Learned estimates of DFT results for possibly hypothetical materials (not simulated directly):

## MgCuP (space group Pnma)
ML-r2SCAN results
average linear thermal expansivity at T = 300 K: 18 ppm/°C

## MgZn2Si2 (space group P-3m1)
ML-r2SCAN results
average linear thermal expansivity at T = 300 K: 16 ppm/°C

## Ca3MgGeN4 (space group Pnna)
ML-r2SCAN results
average linear thermal expansivity at T = 300 K: 10 ppm/°C

## Hf₃TiO₈ (space group P1̄)
ML-r2SCAN results
average linear thermal expansivity at T = 300 K: 7 ppm/°C

## Ti₅ON₄ (space group R3̄m)
ML-r2SCAN, quasi-harmonic to first order results
direction-averaged linear expansion coefficient αL(300 K) computed with the r2SCAN functional: 8 ppm/°C

## Pb₂ZrO₃ (space group P6̄2m)
ML-r2SCAN, quasi-harmonic to first order results
direction-averaged linear expansion coefficient αL(300 K) computed with the r2SCAN functional: 11 ppm/°C

## Mo₄Co₃Sn₅ (space group Amm2)
ML-r2SCAN, quasi-harmonic to first order results
direction-averaged linear expansion coefficient αL(300 K) computed with the r2SCAN functional: 10 ppm/°C

## Ni₅MgSn₄ (space group F4̄3m)
ML-r2SCAN, quasi-harmonic to first order results
direction-averaged linear expansion coefficient αL(300 K) computed with the r2SCAN functional: 15 ppm/°C